# Neural-network predictions for real and hypothetical materials (not first-principles results)

crystal & symmetry & method & hydrostatic bulk modulus [GPa] \\
\hline
Lu3Pd32Pt7 & R-3m & ML-DFT (r2SCAN) & 184 \\
Ta4Mo3Cr & P4/mmm & ML-DFT (r2SCAN) & 229 \\
Sr3Mn2O6 & I4/mmm & ML-r2SCAN+U & 123 \\
CaMg2Ir2 & P4/mbm & ML-DFT (r2SCAN) & 102 \\
Ca2FeCu2 & Immm & ML-DFT (r2SCAN) & 53 \\
Ba2Si4BiIr2Pd2 & Immm & ML-DFT (r2SCAN) & 82 \\
Ta2Ti15In7Rh8 & Cm & ML-DFT (r2SCAN) & 146 \\
CoIr2Zn & P-6m2 & ML-DFT (r2SCAN) & 249 \\